Estimates, from a fitted model

Columns: ML-estimated work function [electron volts]; ML-estimated thermal conductivity [W/(m K)]
GaAsS2 (Pnma): 5.3, 3.30
La1.95Sr1.05Mn2O7: 3.7, 4.11
LiSc3Fe4O11: 4.9, 5.8
Cs3HSe2: 3.0, 0.74
Rh0.95Fe0.05O4 (Pnnm): 6.4, 5.8
CrS2: 5.1, 13.2
NbP12Rh2: 5.3, 9.8
Li2PtI6: 5.1, 0.98